# Surrogate-model predictions for real and hypothetical materials

[ML-r2SCAN+rVV10] Cs2PaOI5 (I4mm): estimated lowest direct bandgap including spin-orbit interaction = 1.9 eV
[ML-GW (G0W0 from r2SCAN)] Y2NiO4 (No. 62): estimated lowest direct bandgap including spin-orbit interaction = 3.9 eV
[ML-hybrid DFT (HSE06)] BaAs2WO8 (R32): estimated lowest direct bandgap including spin-orbit interaction = 2.7 eV
[ML-GW (G0W0 from r2SCAN)] Y6WO12 (P21): estimated lowest direct bandgap including spin-orbit interaction = 5.2 eV
[ML-r2SCAN+rVV10] NpFr3Cl6 (No. 12): estimated lowest direct bandgap including spin-orbit interaction = 1.6 eV
[ML-r2SCAN+rVV10] TaAg3Se4 (No. 217): estimated lowest direct bandgap including spin-orbit interaction = 2.0 eV
[ML-hybrid DFT (HSE06)] In2Sr4O7 (No. 14): estimated lowest direct bandgap including spin-orbit interaction = 3.2 eV
[ML-DFT (r2SCAN)] HfBa6O8 (No. 225): estimated lowest direct bandgap including spin-orbit interaction = 2.8 eV
[ML-r2SCAN+rVV10] PbHg3TlI3Cl6 (No. 15): estimated lowest direct bandgap including spin-orbit interaction = 2.6 eV
[ML-hybrid DFT (HSE06)] TiCa6O8 (No. 225): estimated lowest direct bandgap including spin-orbit interaction = 5.1 eV
[ML-hybrid DFT (HSE06)] AcClI2 (No. 160): estimated lowest direct bandgap including spin-orbit interaction = 4.2 eV
[ML-GW (G0W0 from r2SCAN)] barium yttrium tantalate (Ba2YTaO6) (No. 166): estimated lowest direct bandgap including spin-orbit interaction = 5.5 eV
[ML-DFT (r2SCAN)] AlPdTa (No. 216): estimated lowest direct bandgap including spin-orbit interaction = 0.6 eV
[ML-hybrid DFT (HSE06)] BiCo12Sr8Te3O24 (No. 16): estimated lowest direct bandgap including spin-orbit interaction = 1.5 eV
[ML-r2SCAN+rVV10] C5H12CdCl3N (Cc): estimated lowest direct bandgap including spin-orbit interaction = 4.8 eV
[ML-r2SCAN+rVV10] CsHgH2Pt2I6Br6 (P1): estimated lowest direct bandgap including spin-orbit interaction = 0.8 eV